Neural-network predictions for possibly hypothetical materials.

CoSi<sub>2</sub> (111)/α-In<sub>2</sub>Se<sub>3</sub> monolayer (octahedral In down) by ML-r2SCAN+rVV10 with HSE06 band edges (remark: this method failed a lab check) => n-type Schottky barrier -0.38 eV
Sn (101)/SnSe monolayer by ML-r2SCAN+rVV10 with HSE06 band edges (remark: this method failed a lab check) => n-type Schottky barrier 0.74 eV
PdTe<sub>2</sub>/α-In<sub>2</sub>Se<sub>3</sub> monolayer (tetrahedral In down) by ML-r2SCAN+rVV10 with HSE06 band edges (remark: this method failed a lab check) => n-type Schottky barrier 0.70 eV
Pd (110)/MoTe<sub>2</sub> monolayer by ML-r2SCAN+rVV10 with HSE06 band edges (remark: this method failed a lab check) => n-type Schottky barrier 0.85 eV
Sc (10-10)/GaTe monolayer by ML-r2SCAN+rVV10 with HSE06 band edges (remark: this method failed a lab check) => n-type Schottky barrier 1.24 eV
NiSi<sub>2</sub> (110)/SnSe monolayer by ML-r2SCAN+rVV10 with HSE06 band edges (remark: this method failed a lab check) => n-type Schottky barrier 0.92 eV
Pd (111)/HfSe<sub>2</sub> monolayer by ML-r2SCAN+rVV10 with HSE06 band edges (remark: this method failed a lab check) => n-type Schottky barrier 0.40 eV
monolayer α-In2Se3 (octahedral In down) on NiAl(110) by ML-r2SCAN+rVV10 with HSE06 band edges (remark: this method failed a lab check) => n-type Schottky barrier -0.15 eV
Cu (111)/ZrS<sub>3</sub> monolayer by ML-r2SCAN+rVV10 with HSE06 band edges (remark: this method failed a lab check) => n-type Schottky barrier 0.15 eV
monolayer h-BN on PtTe by ML-r2SCAN+rVV10 with HSE06 band edges (remark: this method failed a lab check) => n-type Schottky barrier 3.58 eV
CoSi<sub>2</sub> (111)/PbI<sub>2</sub> monolayer by ML-r2SCAN+rVV10 with HSE06 band edges (remark: this method failed a lab check) => n-type Schottky barrier 0.74 eV
Ti (10-11)/MoTe<sub>2</sub> monolayer by ML-r2SCAN+rVV10 with HSE06 band edges (remark: this method failed a lab check) => n-type Schottky barrier 0.67 eV
PdBi<sub>2</sub>/antimonene monolayer by ML-r2SCAN+rVV10 with HSE06 band edges (remark: this method failed a lab check) => n-type Schottky barrier 0.55 eV
monolayer PdS2 on Ir(111) by ML-r2SCAN+rVV10 with HSE06 band edges (remark: this method failed a lab check) => n-type Schottky barrier 0.75 eV
monolayer ZrS2 on RhTe2 by ML-r2SCAN+rVV10 with HSE06 band edges (remark: this method failed a lab check) => n-type Schottky barrier 0.31 eV
Pd (111)/BiOI monolayer by ML-r2SCAN+rVV10 with HSE06 band edges (remark: this method failed a lab check) => n-type Schottky barrier -0.24 eV